Estimated by a model fitted to DFT

Task: estimate the ML-HSE06 result for the Cu interstitial as a nearest neighbour of C on the Al sublattice in α-Al2O3 (remark: shallow levels aren't counted).
Answer: thermodynamic +1/0 level above the valence band 4.16 eV

Task: estimate the ML-predicted HSE06 result for boron in place of one hafnium atom paired with beryllium on the zirconium site in Hf0.5Zr0.5O2 in hafnia's polar orthorhombic form, with Hf and Zr in alternate (001) planes.
Answer: pair binding energy for a Fermi level at mid-gap 0.2 eV

Task: estimate the ML-estimated r2SCAN result for C_O–V_O pair in charge state 0 in ZrO2 in P42/nmc (tetragonal).
Answer: activation energy for migration 1.62 eV

Q: What does ML-predicted HSE06 give for B occupying one Al site adjacent to O substituting for N in wurtzite AlN (remark: shallow levels aren't counted)?
A: The +1/-1 ionization level above the VBM is 5.05 eV.

Q: What does estimated HSE06 give for O on the C sublattice in the first coordination shell of one Na atom in an interstitial position in 3C-SiC?
A: The energy released by the reaction O_C(+1) + Na_i(+1) → O_C–Na_i(+2) is -0.1 eV.

Task: estimate the estimated HSE06 result for Pd on Si's site next to interstitial Ni in silicon.
Answer: equilibrium binding energy at the conduction band's bottom 0.53 eV

Q: What does estimated HSE06 give for N substituting for O next to N in place of one O atom in monoclinic HfO2 (remark: shallow levels aren't counted)?
A: The location of ε(+6/+4) above the valence band edge is 0.49 eV.

Task: estimate the ML-predicted HSE06 result for the Ag_Ga substitutional defect next to one N atom in place of a host Ga atom in wurtzite GaN.
Answer: binding energy, neutral complex from neutral partners 2.7 eV